{"formula": "interface of Al0.875In0.125As with GaAs on a (001) Al0.9375Ga0.0625As substrate", "xc": "ML-HSE06 + spin-orbit coupling", "remark": "this method failed a lab check", "conduction band offset ΔEc (positive if lower in In0.125Al0.875As) [eV]": -0.17}
{"formula": "Hf(0001) contact to 1L GaS", "xc": "ML-r2SCAN+rVV10 with HSE06 band edges", "remark": "this method failed a lab check", "n-SBH [eV]": 1.67}
{"formula": "Au2 Cr6 Ir9 Ti3", "sg": "No. 1", "xc": "ML-DFT-r2SCAN", "formation energy [eV/atom]": -0.42}
{"formula": "F6 Ir1 Rb2(0001)", "sg": "No. 164", "xc": "ML-DFT-r2SCAN", "E_surf [J/m²]": 0.17}